Estimated by a model fitted to DFT

Within ML-predicted HSE, F on O's site next to Y on Ga's site in beta-Ga2O3 [C2/m] is found to have an E_bind for Fermi level at the conduction band minimum (isolated defects minus complex) of 0.16 eV.
Within surrogate HSE, a Si–Fe defect pair (Si_Al–Fe_Al) in alpha-Al2O3 is found to have an E_bind for Fe_Al^+2 + Si_Al^+1 -> (Fe_Al–Si_Al)^+3 (isolated defects minus complex) of -0.83 eV.
Within ML-HSE, a Te–B defect pair (Te_N–B_Si) in β-Si3N4 is found to have an E_bind for neutral defects (isolated defects minus complex) of 5.99 eV.
Within ML-estimated HSE, a Sn–Na defect pair (Sn_Zn–Na_Zn) in zinc-blende ZnS is found to have an E_bind for Na_Zn^-1 + Sn_Zn^0 -> (Na_Zn–Sn_Zn)^-1 (isolated defects minus complex) of 0.17 eV.
Hf on In's site next to a vacancy of In in zinc-blende InP [F-43m] was studied in surrogate HSE, where its E_bind for Hf_In^+1 + v_In^0 -> (Hf_In–v_In)^+1 (isolated defects minus complex) equals 0.15 eV.
An In–Cl defect pair (In_B–Cl_As) in c-BAs was studied in estimated HSE, where its E_bind for Fermi level at the conduction band minimum (isolated defects minus complex) equals 0.98 eV.
A defect pair of B on the Zn site and S on the O site in zincite (zinc oxide) was studied in ML-predicted HSE, where its E_bind for Fermi level at the conduction band minimum (isolated defects minus complex) equals 0.39 eV.
A C–Y defect pair (C_i–Y_Al) in 2H-AlN was studied in ML-predicted HSE, where its E_bind for neutral defects (isolated defects minus complex) equals 0.54 eV.
Within ML-estimated HSE, Se on W's site next to Si on Se's site in 2H-WSe2 [P63/mmc] is found to have an E_bind for Se_W^-1 + Si_Se^-1 -> (Se_W–Si_Se)^-2 (isolated defects minus complex) of 0.49 eV.
Within surrogate HSE, a Sn–Hf defect pair (Sn_In–Hf_Zn) in InGaZnO4 [P2/m, #10] (ordered alloy) is found to have an E_bind for Fermi level at the conduction band minimum (isolated defects minus complex) of -0.5 eV.
Within ML-estimated HSE, a Mn–Ba defect pair (Mn_i–Ba_Si) in diamond cubic Si [Fd-3m, #227] is found to have an E_bind for neutral defects (isolated defects minus complex) of 1.85 eV.
Within ML-estimated HSE, Mo on Ga's site next to Te on As's site in CuAu-I ordered InGaAs2 [P-4m2] (an ordered alloy) is found to have an E_bind for Mo_Ga^+1 + Te_As^+1 -> (Mo_Ga–Te_As)^+2 (isolated defects minus complex) of -0.22 eV.